Dy<sub>3</sub>HoMg<sub>2</sub>Ge<sub>4</sub> (Pnnm, orthorhombic)
functional: ML-r2SCAN meta-GGA
states at the Fermi level: 0.151 per eV per atom

Y3Ir6Au2 (Im-3m)
functional: ML-r2SCAN meta-GGA
states at the Fermi level: 0.595 per eV per atom

SrPdZn (P212121)
functional: ML-r2SCAN meta-GGA
states at the Fermi level: 0.387 per eV per atom

Fe<sub>6</sub>Ni<sub>9</sub>Pd<sub>3</sub>Pt<sub>4</sub> (Pmma, orthorhombic)
functional: ML-r2SCAN meta-GGA
states at the Fermi level: 0.614 per eV per atom

Sr<sub>16</sub>Hf<sub>28</sub>Zn<sub>22</sub>Ag<sub>7</sub>Pd (P-4m2, tetragonal)
functional: ML-r2SCAN meta-GGA
states at the Fermi level: 0.543 per eV per atom

Y<sub>9</sub>Al<sub>2</sub>BC (P-3m1, trigonal)
functional: ML-r2SCAN meta-GGA
states at the Fermi level: 0.673 per eV per atom

Rh<sub>2</sub>LaSb (Fm-3m, cubic)
functional: ML-r2SCAN meta-GGA
states at the Fermi level: 0.81 per eV per atom

Sr12Sc15Al2Au5 (P-3c1)
functional: ML-r2SCAN meta-GGA
states at the Fermi level: 0.76 per eV per atom

Y<sub>3</sub>In<sub>9</sub>PtRh<sub>3</sub> (P321, trigonal)
functional: ML-r2SCAN meta-GGA
states at the Fermi level: 0.479 per eV per atom

Sc<sub>5</sub>Bi<sub>3</sub> (P6<sub>3</sub>/mcm, hexagonal)
functional: ML-r2SCAN+rVV10
states at the Fermi level: 0.685 per eV per atom

SrPd2Zn2 (C2/m)
functional: ML-r2SCAN meta-GGA
states at the Fermi level: 0.375 per eV per atom

NbCuGe<sub>2</sub> (Pnma, orthorhombic)
functional: ML-r2SCAN meta-GGA
states at the Fermi level: 0.207 per eV per atom